Estimates, from a fitted model

Columns: ML-estimated highest zone-centre phonon frequency [cm⁻¹]; ML-estimated shear modulus G [GPa]; ML-estimated thermal conductivity λ [W/mK]; ML-estimated Debye temperature [K]; ML-estimated heat of formation [eV/atom]
K2MnH6: 1700 11.8 2.96 330 -0.18
AgHg5Cl11: 330 6.7 0.431 120 -0.75
GeTeRu: 290 81 8.7 360 -0.30
Ba3ZnMoI2O12: 880 24.3 1.01 260 -2.02
KCs2InF6: 480 17.5 1.27 240 -3.01
MnBe2H6: 2200 42.2 6.7 640 -0.10
Si0.99Ga0.01O1.972H0.016: 1300 43.5 5.5 580 -3.11
Mg3F6Mo (P2_1/c): 560 46.7 3.67 500 -3.17